# Surrogate-model predictions for known or invented materials

crystal  functional  interface energy [J/m²]
AuCu on α-Ga2O3(0001)  ML-DFT-r2SCAN  1.5
ZrZn2 contact on AlP (110)  ML-DFT-r2SCAN  0.5
PdAs2 contact on AlGaSb2 (110)  ML-DFT-r2SCAN  0.6
Ru contact on diamond (110)  ML-DFT-r2SCAN  4.3
ScNi2Ga contact on InGaAs2 (110)  ML-DFT-r2SCAN  0.1
Pt3Zn on Ge(001)  ML-DFT-r2SCAN  -0.3
TiNi3 contact on AlAs (001)  ML-DFT-r2SCAN  1.2
Co contact on SiGe (110)  ML-DFT-r2SCAN  1.1
Pd2Ga contact on InP (110)  ML-DFT-r2SCAN  0.7
TiNi3 contact on c-BN (001)  ML-DFT-r2SCAN  3.6
NiP on Si(001)  ML-DFT-r2SCAN  1.0
ScPt contact on 4H-SiC (000-1)  ML-DFT-r2SCAN  1.5